Values estimated by a neural network for possibly hypothetical materials.

| formula | space group | functional | remark | highest optical phonon frequency at Γ [1/cm] |
|---|---|---|---|---|
| Bi$_2$In$_2$Cd$_2$P$_2$S$_5$ | P2$_1$ | ML-r2SCAN | without LO-TO splitting | 381 |